trigonal Sr₇SiRuAu₁₄S₁₄ (space group P3̄m1), at a temperature of 300 K / ML-r²SCAN+rVV10 / isotopically pure lattice thermal conductivity 0.67 W/(m K)
orthorhombic YScS₃ (space group Cmcm), at a temperature of 300 K / ML-r²SCAN+rVV10 / isotopically pure lattice thermal conductivity 3.5 W/(m K)